At the ML-r2SCAN level, intermetallic Mg2Ag2Zn7 in No. 44 shows an absorptive part ε_2 of the interband dielectric function averaged from 800 to 2500 nm of 54.9.